Surrogate-model predictions

wurtzite GaN [P63mc], Fe on Ga's site next to Hf on Ga's site by ML-hybrid DFT (HSE06) => complex binding energy for E_F at the VBM (positive = bound) 0.09 eV
bixbyite In₂O₃ [Ia3̄], complex formed by the H interstitial and the C interstitial by ML-hybrid DFT (HSE06) => complex binding energy for E_F at midgap (positive = bound) -1.04 eV
cubic Y2O3 [Ia-3], F on O's site next to Mn on Y's site by ML-estimated hybrid DFT (HSE06) => complex binding energy for F(O)⁰ + Mn(Y)¹⁻ -> (F(O)-Mn(Y))¹⁻ (positive = bound) 0.76 eV
quartz (SiO₂) [P3₂21], complex formed by the F interstitial and substitutional Zn on the Si site by surrogate hybrid DFT (HSE06) => complex binding energy for Zn(Si)²⁻ + Fᵢ¹⁻ -> (Zn(Si)-Fᵢ)³⁻ (positive = bound) -1.37 eV